Approximate values: calculated results with some random noise added.

If approximate r²SCAN+rVV10 with HSE06 band edges is used for cubic Li$_{2}$AgSb(110) deposited on orthorhombic Sb$_{2}$Se$_{3}$(100), the resulting conduction band offset E$_{c}$(Li$_{2}$AgSb) − E$_{c}$(Sb$_{2}$Se$_{3}$) is about 1.38 eV.
For reference, the approximate r²SCAN+rVV10 with HSE06 band edges conduction band offset E$_{c}$(ZnTe) − E$_{c}$(Si$_{3}$Ge) for cubic ZnTe(110) deposited on tetragonal Si$_{3}$Ge(112) [diamond structure (110)] is about 0.91 eV.
Approximate r²SCAN+rVV10 with HSE06 band edges puts the conduction band offset E$_{c}$(GaO$_{2}$H) − E$_{c}$(Gd$_{2}$O$_{3}$) for orthorhombic GaO$_{2}$H(100) deposited on bixbyite Gd$_{2}$O$_{3}$(110) (remark: 4f levels left out) at about -1.2 eV.
Approximate r²SCAN+rVV10 with HSE06 band edges conduction band offset E$_{c}$(Bi$_{2}$Te$_{3}$) − E$_{c}$(GaN) for R-3m Bi2Te3(0001) on F-43m GaN(110): about -1.14 eV.
With exchange and correlation described by approximate r²SCAN+rVV10 with HSE06 band edges, the conduction band offset E$_{c}$(CdTe) − E$_{c}$(HfSe$_{3}$) for cubic CdTe(110) deposited on monoclinic HfSe$_{3}$(001) is 1.02 eV.
Modelling InSe(0001) (P6$_{3}$/mmc) deposited on zircon-type TaBO$_{4}$(110) with approximate r²SCAN+rVV10 with HSE06 band edges, one finds that the conduction band offset E$_{c}$(InSe) − E$_{c}$(TaBO$_{4}$) is -0.67 eV.
Based on approximate r²SCAN+rVV10 with HSE06 band edges, the conduction band offset E$_{c}$(NdAlO$_{3}$) − E$_{c}$(RuP$_{2}$) for rhombohedral NdAlO$_{3}$(10$\bar{1}$1) deposited on orthorhombic RuP$_{2}$(010) (remark: 4f levels left out) is estimated at about 2.69 eV.
The predicted conduction band offset E$_{c}$(AlAsO$_{4}$) − E$_{c}$(InNbO$_{4}$) for quartz-type AlAsO$_{4}$(01$\bar{1}$2) deposited on wolframite-type InNbO$_{4}$(010), using approximate r²SCAN+rVV10 with HSE06 band edges, is 1.3 eV.
When a cubic GeTe(111)/BaSnF₆(112̄0) stack is treated with approximate r²SCAN+rVV10 with HSE06 band edges, the conduction band offset E$_{c}$(GeTe) − E$_{c}$(BaSnF$_{6}$) is about -0.9 eV.
The approximate r²SCAN+rVV10 with HSE06 band edges value of the conduction band offset E$_{c}$(LaOCl) − E$_{c}$(Cu$_{2}$ZnGeSe$_{4}$) for P4/nmm LaOCl(001) on I-42m Cu2ZnGeSe4(001) is about 1.83 eV.
The approximate r²SCAN+rVV10 with HSE06 band edges number for the conduction band offset E$_{c}$(Cs$_{2}$PbCl$_{6}$) − E$_{c}$(BiSe$_{2}$) of cubic Cs$_{2}$PbCl$_{6}$(110) deposited on monoclinic BiSe$_{2}$(100) is -0.28 eV.
Density functional theory with approximate r²SCAN+rVV10 with HSE06 band edges puts the conduction band offset E$_{c}$(ZnGeP$_{2}$) − E$_{c}$(YScO$_{3}$) for I-42d ZnGeP2(110) on Pnma YScO3(100) at about -1.88 eV.
Entry for tetragonal HgCdTe$_{2}$(001) [zincblende (100)] deposited on trigonal La$_{2}$O$_{3}$(0001): approximate r²SCAN+rVV10 with HSE06 band edges conduction band offset E$_{c}$(HgCdTe$_{2}$) − E$_{c}$(La$_{2}$O$_{3}$) = -3.11 eV.
For cubic CdS(110) deposited on cubic GaSb(110), the approximate r²SCAN+rVV10 with HSE06 band edges conduction band offset E$_{c}$(CdS) − E$_{c}$(GaSb) is -0.1 eV.
The table lists the approximate r²SCAN+rVV10 with HSE06 band edges conduction band offset E$_{c}$(RuAs$_{2}$) − E$_{c}$(InN) for orthorhombic RuAs$_{2}$(010) deposited on hexagonal InN(10$\bar{1}$0) as 0.76 eV.
In the approximate r²SCAN+rVV10 with HSE06 band edges description of cubic K$_{2}$Se(110) deposited on orthorhombic Ba$_{2}$ZnBi$_{2}$(011), the conduction band offset E$_{c}$(K$_{2}$Se) − E$_{c}$(Ba$_{2}$ZnBi$_{2}$) is -0.01 eV.
Estimated conduction band offset E$_{c}$(RbLuO$_{2}$) − E$_{c}$(Ag$_{2}$SeO$_{4}$) for rhombohedral RbLuO$_{2}$(0001) deposited on orthorhombic Ag$_{2}$SeO$_{4}$(001) (approximate r²SCAN+rVV10 with HSE06 band edges): about 4.2 eV.
Modelling orthorhombic CaZrO$_{3}$(100) deposited on rhombohedral BiFeO$_{3}$(11$\bar{2}$0) with approximate r²SCAN+rVV10 with HSE06 band edges, one finds that the conduction band offset E$_{c}$(CaZrO$_{3}$) − E$_{c}$(BiFeO$_{3}$) is about 1.27 eV.
